Predictions of a model fitted to DFT for real and hypothetical materials (not first-principles results):

Compound  Space group  Theory  Predicted band gap [eV]
Sr4HfSiO8  Cmmm  ML-HSE06  5.37
Mo₃Ta₂S₁₄  R-3m  ML-HSE06  0.11
Cu₃CaK₂F₁₂  R-3m  ML-HSE06  0.00
ZrLi₂K₂O₄  C2/m  ML-HSE06  5.24